A fitted model's guesses.

cubic MgS(100)/tetragonal SnO₂(100) heterojunction, fit 3 | ML-r²SCAN+rVV10 with HSE06 band edges | valence band offset ΔEv (positive if lower in the substrate): 2.3 eV